Rough figures, taken from calculations and perturbed at random

anatase TiO2, nearest-neighbor Mg(Ti)–Y(Ti) pair by approximate HSE06 (remark: the host may rearrange around Mg_Ti–Y_Ti(+1); a lower state of Mg_Ti–Y_Ti(+1) may be missing; the host may rearrange around Y_Ti(+1)) => binding energy Eb (Mg(Ti)× + Y(Ti)• → (Mg(Ti)-Y(Ti))•, positive if bound) 0.95 eV
bixbyite In2O3 [Ia-3], nearest-neighbor N(O)–Zn(In) pair by approximate HSE06 => binding energy Eb (neutral defects, positive if bound) 1.41 eV
monoclinic ZrO2 [P21/c], nearest-neighbor N(O)–Sr(Zr) pair by approximate HSE06 (remark: N_O–Sr_Zr(0) has rearranged away from the named sites; the host may rearrange around N_O–Sr_Zr(0); the host may rearrange around Sr_Zr(0)) => binding energy Eb (neutral defects, positive if bound) 2.42 eV
monoclinic HfO2, nearest-neighbor Al(Hf)–Zr(Hf) pair by approximate HSE06 => binding energy Eb (Al(Hf)′ + Zr(Hf)× → (Al(Hf)-Zr(Hf))′, positive if bound) 0.31 eV
wurtzite GaN, nearest-neighbor P(N)–N(i) pair by approximate HSE06 => binding energy Eb (neutral defects, positive if bound) 0.01 eV
HfZrO4 [Pc], nearest-neighbor N(O)–V(O) pair, alloy with ordered site occupancy by approximate HSE06 (remark: a level of N_O–v_O may be missing) => binding energy Eb (N(O)′ + V(O)′′ → (N(O)-V(O))′′′, positive if bound) 0.03 eV
Si2N2O [Cmc21], B on Si's site next to B on Si's site by approximate HSE06 => binding energy Eb (Fermi energy at the conduction band edge, positive if bound) -0.66 eV
wurtzite AlN [P63mc], C on N's site next to C on N's site by approximate HSE06 => binding energy Eb (neutral defects, positive if bound) 0.75 eV
alpha-quartz SiO2 [P3221], Hf on Si's site next to N on O's site by approximate HSE06 => binding energy Eb (neutral defects, positive if bound) -0.15 eV
Si-I, nearest-neighbor S(Si)–Ni(i) pair by approximate HSE06 => binding energy Eb (S(Si)• + Ni(i)× → (S(Si)-Ni(i))•, positive if bound) 0.13 eV
alpha-Al2O3, nearest-neighbor C(O)–Si(Al) pair by approximate HSE06 => binding energy Eb (C(O)′ + Si(Al)• → (C(O)-Si(Al))×, positive if bound) 1.51 eV
beta-Ga2O3 [C2/m], Ca on Ga's site next to Hf on Ga's site by approximate HSE06 => binding energy Eb (Fermi energy at the conduction band edge, positive if bound) 0.83 eV